Learned estimates of DFT results for real and hypothetical materials:

We ran ML-r2SCAN with HSE06 band edges on PdGe in contact with c-BN(001) (remark: this method failed a lab check) and found that its n-type Schottky barrier is 3.26 eV.
When ErZn12 in contact with ZnO(0001) is calculated with ML-r2SCAN with HSE06 band edges (remark: this method failed a lab check; 4f levels left out), the n-type Schottky barrier is -0.63 eV.
We ran ML-r2SCAN with HSE06 band edges on VIn in contact with GaAs(100) (remark: this method failed a lab check) and found that its n-type Schottky barrier is 0.66 eV.
When V3Ge on BeTe(001) is calculated with ML-r2SCAN with HSE06 band edges (remark: this method failed a lab check), the n-type Schottky barrier is 2.06 eV.
When YH2 in contact with CdZnTe2(001) is calculated with ML-r2SCAN with HSE06 band edges (remark: this method failed a lab check), the n-type Schottky barrier is 0.26 eV.
We ran ML-r2SCAN with HSE06 band edges on Ti5Sn3 in contact with diamond(100) (remark: this method failed a lab check) and found that its n-type Schottky barrier is 3.78 eV.
We ran ML-r2SCAN with HSE06 band edges on Hf2Pd in contact with GaSb(100) (remark: this method failed a lab check) and found that its n-type Schottky barrier is 0.32 eV.
When YPt2 in contact with InAlAs2(110) is calculated with ML-r2SCAN with HSE06 band edges (remark: this method failed a lab check), the n-type Schottky barrier is 0.45 eV.
When Ho in contact with AlGaN2(000-1) is calculated with ML-r2SCAN with HSE06 band edges (remark: this method failed a lab check; 4f levels left out), the n-type Schottky barrier is 1.53 eV.
When AuSb2 in contact with AlGaN2(10-10) is calculated with ML-r2SCAN with HSE06 band edges (remark: this method failed a lab check), the n-type Schottky barrier is 1.83 eV.
We ran ML-r2SCAN with HSE06 band edges on ErAs in contact with Ga2AsSb(110) (remark: this method failed a lab check; 4f levels left out) and found that its n-type Schottky barrier is 0.23 eV.
When Mo2C in contact with AlN(0001) is calculated with ML-r2SCAN with HSE06 band edges (remark: this method failed a lab check), the n-type Schottky barrier is 2.35 eV.